Estimated by a model fitted to DFT

Crystal & Symmetry & Case & Method & Remark & Result \\
\hline
monoclinic zirconium dioxide & - & Ba(Zr)–Al(Zr) complex & ML-predicted HSE06 & shallow levels aren't counted & transition level below conduction band (-1/-3) 2.96 eV \\
corundum (aluminum oxide) & - & S(O)–Cd(Al) complex & surrogate HSE06 & shallow levels aren't counted & transition level above valence band (0/-1) 2.39 eV \\
IGZO & P2/m, no. 10 & Si(Zn)–Lu(Ga) complex, modeled as an ordered alloy & ML-predicted HSE06 & - & binding energy (positive if they attract) (Lu_Ga(0) + Si_Zn(+2) → Lu_Ga–Si_Zn(+2)) 0.14 eV \\
ZnSe & F-43m & Sb migration by the interstitial mechanism, zinc-blende, charge +3 & ML-r2SCAN & - & migration barrier 1.15 eV \\
sinoite (disilicon dinitride oxide) & - & Sc(Si)–C(N) complex & estimated HSE06 & shallow levels aren't counted & transition level above valence band (-1/-2) 3.71 eV \\
diamond (carbon) & - & Mn(i)–F(i) complex & ML-predicted HSE06 & - & binding energy (positive if they attract) (F_i(-1) + Mn_i(0) → F_i–Mn_i(-1)) 0.98 eV \\
monoclinic HfO2 & P21/c & Ti on Hf's site next to W on Hf's site & ML-estimated HSE06 & - & binding energy (positive if they attract) (between neutral defects) 0.12 eV \\
cassiterite (stannic oxide) & - & Ni(i)–Nb(Sn) complex & ML-predicted HSE06 & shallow levels aren't counted & transition level below conduction band (+2/+1) 0.79 eV \\
hexagonal boron nitride & - & Si(B)–Hf(B) complex & ML-predicted HSE06 & - & binding energy (positive if they attract) (Hf_B(-1) + Si_B(-1) → Hf_B–Si_B(-2)) 0.83 eV \\
beta-Ga2O3 & C2/m & interstitial H next to interstitial Li & estimated HSE06 & - & binding energy (positive if they attract) (H_i(+1) + Li_i(+1) → H_i–Li_i(+2)) -0.23 eV \\
diamond cubic silicon & - & C(i)–Pd(Si) complex & ML-HSE06 & - & binding energy (positive if they attract) (between neutral defects) 1.6 eV \\
HZO & Pc, no. 7 & V(Zr)–Be(Hf) complex, modeled as an ordered alloy & ML-estimated HSE06 & - & binding energy (positive if they attract) (between neutral defects) 1.71 eV \\
HfSiO4 & I41/amd & Mn on Si's site next to N on O's site & ML-estimated HSE06 & shallow levels aren't counted & transition level above valence band (-1/-2) 3.81 eV \\
3C-silicon carbide & - & chromium hopping between interstitial positions, q = +3 & estimated r2SCAN & - & migration barrier 3.38 eV \\
bixbyite In2O3 & Ia-3 & Li on In's site next to Zn on In's site & ML-estimated HSE06 & - & binding energy (positive if they attract) (between neutral defects) 1.39 eV \\
cubic calcium fluoride & - & Hf(Ca)–F(Ca) complex & ML-HSE06 & - & binding energy (positive if they attract) (F_Ca(-3) + Hf_Ca(+2) → F_Ca–Hf_Ca(-1)) 2.67 eV \\
alpha-quartz silicon dioxide & - & K(i)–V(O) complex & ML-estimated HSE06 & shallow levels aren't counted & transition level above valence band (0/-1) 6.39 eV \\
hexagonal lanthana & - & selenium hopping between interstitial positions, q = +4 & ML-HSE06 & - & migration barrier 1.97 eV \\
zinc blende indium(III) phosphide & - & Y(In)–Sn(In) complex & surrogate HSE06 & - & binding energy (positive if they attract) (Fermi level at the conduction band's bottom) 0 eV \\
beta-silicon nitride & - & O(i)–Ta(Si) complex & estimated HSE06 & - & binding energy (positive if they attract) (Ta_Si(+1) + O_i(-2) → Ta_Si–O_i(-1)) 2.44 eV \\
B1 magnesia & - & H(i)–F(i) complex & estimated HSE06 & shallow levels aren't counted & transition level above valence band (+2/+1) 0.13 eV \\
zinc blende cadmium telluride & F-43m, no. 216 & C(Te)–Ag(Cd) complex & ML-estimated HSE06 & shallow levels aren't counted & transition level below conduction band (-2/-3) 0.54 eV \\
cuprite (copper(I) oxide) & - & Be(i)–Hf(Cu) complex & estimated HSE06 & - & binding energy (positive if they attract) (Hf_Cu(+1) + Be_i(0) → Hf_Cu–Be_i(+1)) 0.49 eV \\
2H-molybdenum disulphide & - & Be(i)–V(Mo) complex & ML-HSE06 & shallow levels aren't counted & transition level below conduction band (-1/-2) 0.15 eV \\
rhombohedral perovskite LAO & - & Ti(La)–C(La) complex & surrogate HSE06 & - & binding energy (positive if they attract) (between neutral defects) 1.24 eV \\
α-quartz GeO2 & P3121 & Mg on Ge's site next to interstitial Cu & ML-estimated HSE06 & shallow levels aren't counted & transition level above valence band (0/-1) 2.87 eV \\
ordered zinc blende InGaAs2 & - & cobalt hopping between interstitial positions, q = +2 & estimated HSE06 & - & migration barrier 0.56 eV \\
2H-WSe2 & P63/mmc & Ti on W's site next to interstitial H & ML-predicted HSE06 & - & binding energy (positive if they attract) (Ti_W(-2) + H_i(+1) → Ti_W–H_i(-1)) 1.05 eV \\
wurtzite aluminum nitride & P6_3mc, no. 186 & Na(Al)–La(Al) complex & estimated HSE06 & - & binding energy (positive if they attract) (Fermi level at the conduction band's bottom) 0.12 eV \\
zinc blende SiGe & F-43m, no. 216 & V(Ge)–N(Si) complex, modeled as an ordered alloy & ML-predicted HSE06 & - & binding energy (positive if they attract) (N_Si(-1) + v_Ge(-1) → N_Si–v_Ge(-2)) 1.71 eV \\
rutile (titania) & - & Cl(i)–Ga(O) complex & surrogate HSE06 & - & binding energy (positive if they attract) (Ga_O(-1) + Cl_i(-1) → Ga_O–Cl_i(-2)) 0.47 eV \\
zinc blende ZnTe & - & vacancy-assisted diffusion of substitutional sulfur on tellurium sites, q = +2 & estimated r2SCAN & - & migration barrier 1.43 eV \\